Machine-learning estimates, not calculations

## tetragonal Nb$_{5}$Ge$_{3}$ (110) on a WC-type ZrTe (10$\bar{1}$0) substrate
estimated r2SCAN+rVV10 results
work of interfacial separation: 1.4 J/m2

## orthorhombic PtGeSe (010) on a cubic SrTiO$_{3}$ (100) substrate
estimated r2SCAN+rVV10 results
work of interfacial separation: 0.6 J/m2

## P-3m1 Ta2C(01-11) on Pnma Ir3Si4(100)
estimated r2SCAN+rVV10 results
work of interfacial separation: 3.7 J/m2

## P63/mcm Zr5Al3C(10-10) on Pnma LaScO3(001)
estimated r2SCAN+rVV10 results
remark: this method failed a lab check: work of separation
work of interfacial separation: 1.9 J/m2

## trigonal Co$_{2}$AlSi$_{2}$ (01$\bar{1}$1) on a rhombohedral NaHoS$_{2}$ (0001) substrate
estimated r2SCAN+rVV10 results
remark: this method failed a lab check: work of separation
work of interfacial separation: 0.4 J/m2

## bcc Na (110) on a hexagonal Pt$_{2}$Si$_{3}$ (0001) substrate
estimated r2SCAN+rVV10 results
work of interfacial separation: 1.6 J/m2

## tetragonal BaTiO$_{3}$ (110) on a perovskite YScO$_{3}$ (100) substrate
estimated r2SCAN+rVV10 results
work of interfacial separation: 2.7 J/m2

## hexagonal La (0001) on a cubic RbCaF$_{3}$ (100) substrate
estimated r2SCAN+rVV10 results
remark: this method failed a lab check: work of separation
work of interfacial separation: 0.6 J/m2

## tetragonal Ba$_{2}$ZrO$_{4}$ (001) on a cubic antiperovskite Ca$_{3}$PN (100) substrate
estimated r2SCAN+rVV10 results
work of interfacial separation: 0.9 J/m2

## tetragonal InPS$_{4}$ (100) on a tetragonal BaHI (001) substrate
estimated r2SCAN+rVV10 results
work of interfacial separation: 0.2 J/m2

## tetragonal Ir$_{3}$Si (001) on a delafossite PtCoO$_{2}$ (0001) substrate
estimated r2SCAN+rVV10 results
work of interfacial separation: 5.8 J/m2

## hexagonal Nb$_{5}$N$_{6}$ (10$\bar{1}$0) on a fcc Pt (100) substrate
estimated r2SCAN+rVV10 results
work of interfacial separation: 4.5 J/m2

## Pm-3m YbHg(111) on Pm-3m PrB6(111)
estimated r2SCAN+rVV10 results
work of interfacial separation: 1.6 J/m2

## orthorhombic PdGe (101) on a tetragonal ScVO$_{4}$ (101) substrate
estimated r2SCAN+rVV10 results
remark: this method failed a lab check: work of separation
work of interfacial separation: 0.7 J/m2

## hexagonal Sc$_{2}$O$_{2}$S (0001) on a zinc-blende ZnTe (110) substrate
estimated r2SCAN+rVV10 results
work of interfacial separation: 0.2 J/m2

## cubic AlAs (110) on a cubic AgCl (110) substrate
estimated r2SCAN+rVV10 results
work of interfacial separation: 1.3 J/m2

## body-centered tetragonal In (001) on an α-MoGe$_{2}$ (001) substrate
estimated r2SCAN+rVV10 results
work of interfacial separation: 2.5 J/m2

## L12 NbRh$_{3}$ (111) on a hexagonal Tc (0001) substrate
estimated r2SCAN+rVV10 results
work of interfacial separation: 5.6 J/m2

## R32 Ni3S2(10-11) on Fd-3m Pd13Te3(100)
estimated r2SCAN+rVV10 results
work of interfacial separation: 2.2 J/m2

## orthorhombic Ru$_{2}$Si (010) on a fcc Au (110) substrate
estimated r2SCAN+rVV10 results
work of interfacial separation: 2.9 J/m2

## cubic TbHg (111) on a hexagonal TaB$_{2}$ (10$\bar{1}$1) substrate
estimated r2SCAN+rVV10 results
work of interfacial separation: 2.6 J/m2

## P4/mmm TiAlN2(110) [rock salt (100)] on I-4 Zr3Te(100)
estimated r2SCAN+rVV10 results
work of interfacial separation: 1.8 J/m2

## Im-3m Fe(110) on F-43m BeS(111)A
estimated r2SCAN+rVV10 results
remark: this method failed a lab check: work of separation
work of interfacial separation: 1.5 J/m2

## monoclinic Pt$_{3}$Si (10$\bar{1}$) on an orthorhombic LaScO$_{3}$ (001) substrate
estimated r2SCAN+rVV10 results
remark: this method failed a lab check: work of separation
work of interfacial separation: 1.8 J/m2